Output of a DFT surrogate for possibly hypothetical materials (not first-principles results):

| Compound | Space group | Case | Functional | Remark | Result |
|---|---|---|---|---|---|
| a-(SiO₂)₀.₅₁₉(La₂O₃)₀.₂₄₄(Al₂O₃)₀.₂₃₇ | - | - | ML-DFT-HSE06 | a learned potential made the glass | predicted band gap (tail states included) 5.60 eV |
| 1L SnSe2 contacted by PtTe | - | - | ML-r2SCAN+rVV10 with HSE06 band edges | this method failed a lab check | Φ_Bn 0.17 eV |
| a-B0.62La0.38Ox | - | - | ML-DFT-r2SCAN | a learned potential made the glass | static relative permittivity ε_r 12.3 |
| triclinic SbBO3 | P-1, #2 | - | ML-r2SCAN+rVV10 | - | conduction-band effective mass 1.17 m0 |
| Ce2Ge4Te7Au3Se6 | Cc | Au vacancy | ML-DFT-HSE06 | further charges may be stable | ε(0/1-) − E_v 0.11 eV |
| monoclinic scandium indium gallium oxide (Sc3In5Ga2O15) | Pc, #7 | - | ML-DFT-r2SCAN | - | bulk modulus K 180 GPa |
| triclinic sodium mercury iridium fluoride (NaHg2IrF8) | P1, #1 | - | ML-DFT-r2SCAN | - | bulk modulus K 40.0 GPa |
| tetragonal lithium gadolinium chloride (LiGdCl4) | I4_1/a, #88 | (112) face | ML-DFT-r2SCAN | - | ionisation energy 7.94 eV |
| monoclinic AuSnSbTe3 | P2_1/m, #11 | - | ML-DFT-HSE06 | - | electronic part of the relative permittivity (ε_el) 26.7 |
| orthorhombic rubidium sodium bismuth sulfide (RbNaBi2S4) | Ccc2, #37 | - | ML-DFT-r2SCAN | - | G 19.3 GPa |
| cubic SiC (silicon carbide) | F-43m, #216 | phosphorus incorporated on the silicon sublattice | ML-r2SCAN with HSE06 band edges | further charges may be stable | ε(1+/0) − E_v 2.20 eV |
| K2ZnC2S3O3 | Pm | - | ML-DFT-r2SCAN | without LO-TO splitting | maximum zone-center phonon frequency (no LO-TO splitting) 1862 1/cm |
| tetragonal scandium germanide (Sc3Ge2) | I4/mcm, #140 | - | ML-DFT-r2SCAN | - | resistivity ρ at 300 K 93 uOhm cm |
| trigonal BaAlGeH | P3m1, #156 | (11-20) face | ML-r2SCAN+rVV10 | - | ionisation energy 3.80 eV |
| Sn-terminated SrSnO3(010) covered by RuAl(110) | - | - | ML-r2SCAN+rVV10 | this method failed a lab check | ideal work of separation (W_sep) 2.23 J m-2 |
| Co2Si(101)/cubic Pr2O3(110) stack | - | - | ML-r2SCAN+rVV10 | this method failed a lab check | separation work 1.68 J m-2 |
| monoclinic Mn-Al-Ga-Fe compound Mn3AlGaFe | Pm, #6 | - | ML-DFT-r2SCAN | - | formation energy per atom -0.16 eV atom⁻¹ |
| monoclinic Al3In2Sn3Ge2Pd5 | P2/m, #10 | - | ML-DFT-r2SCAN | - | bulk modulus K 97 GPa |
| Gd2Ti2O7(100)/Ba2ZnAs2(010) heterojunction | - | - | ML-r2SCAN+rVV10 with HSE06 band edges | 4f levels left out | valence band offset of Gd2Ti2O7 with respect to Ba2ZnAs2 -3.47 eV |
| BiScS3 | P21/c | at 300 K | ML-r2SCAN+rVV10 | - | isotopically pure κ_ph 1.60 W/(m·K) |
| orthorhombic magnesium beryllium oxide (MgBe2O3) | Cmc2_1, #36 | - | ML-DFT-r2SCAN | - | ion-clamped dielectric constant (r²SCAN) 2.92 |
| Ba6PN2I3 | I41/a | - | ML-DFT-HSE06 | - | predicted bandgap 1.87 eV |
| monoclinic calcium manganese zirconium oxide (CaMnZrO5) | C2/c, #15 | - | ML-r2SCAN+U | - | predicted bandgap 2.15 eV |
| face-centered cubic metallic rhodium | - | isolated Sc solute atom | ML-DFT-r2SCAN | - | solution energy E_sol (elemental solute reference) -2.36 eV |
| orthorhombic TlHClF | Ima2, #46 | - | ML-DFT-HSE06 | - | electronic part of the relative permittivity (ε_el) 3.39 |
| amorphous silicon aluminum oxynitride (Si0.56Al0.44O1.187N0.396) | - | - | ML-r2SCAN+rVV10 | a learned potential made the glass | dens. 2.81 g/cm3 |
| Al2GaBiO6 | I-4m2 | - | ML-DFT-r2SCAN | - | predicted bandgap 3.03 eV |
| tetragonal Lu-Mn-Ga-Pd compound Lu2MnGa6Pd | P4_2, #77 | (210) face | ML-DFT-r2SCAN | - | γ_surf 1.22 J m-2 |
| rhombohedral magnesium vanadium boride (Mg2VB5) | R-3m, #166 | (0001) face | ML-RPBE | - | ΔE_N (RPBE) -0.27 eV |
| CaNiSi3 | Cmmm | - | ML-DFT-r2SCAN | - | formation energy per atom -0.49 eV atom⁻¹ |
| triclinic C28H16Sr2F8S2O10 | P1, #1 | - | ML-r2SCAN+rVV10 | - | effective mass of a hole (m*_h) 12.0 m0 |
| ZnZrF6 | Fm-3m | (100) surface | ML-DFT-r2SCAN | - | ionisation energy 9.97 eV |